Ba3Ag electrode on amorphous ZrO2, with 7 interfacial O atoms per nm² | ML-r²SCAN (remark: a learned potential made the glass) | work of separation W_sep without relaxation 3.1 J m⁻²
BaHf0.25Ge0.75O3/YGa0.25Lu0.75O3 heterojunction grown on LSAT(001) | an ML model of a dielectric-dependent hybrid + SOC (remark: this method failed a lab check) | VBO (first layer relative to the second layer) -0.6 eV
CsS (R-3m), at 300 K | ML-r2SCAN+rVV10 | phonon thermal conductivity of the isotopically pure crystal 0.8 W m⁻¹ K⁻¹
ordered Hf0.5Ti0.5Si0.5Sn0.5Bi2O6 (P-1) | ML-HSE06 | estimated E_gap 1.6 eV
Ag2As3 (C2/m), (0 0 1) slab | ML-r²SCAN | r²SCAN adsorption energy of O 1.3 eV
Zn4Ta3O10 (I4/mmm) | ML-r²SCAN | incompressibility 178 GPa
SrSi6N8 (Imm2), C on N's site | ML-HSE06 (remark: further charges may be stable) | trap level Et − Ev (-1/0) 1.5 eV
MgZn2Te2S (Cmc21) | ML-HSE06 | optical permittivity ε_opt 5.9
amorphous Ni58Ta19B20P3 | ML-r²SCAN (remark: a learned potential made the glass) | formation energy per atom -0.2 eV/atom
Mn4CuAlC2 (P-6m2) | ML-r²SCAN | formation energy -0.1 eV/atom
TiCuAs (P4/nmm), (1 1 2) slab | ML-r²SCAN | surface energy 1.1 J m⁻²
Pd2CuAl (P-6) | ML-r²SCAN | ωp 6.0 eV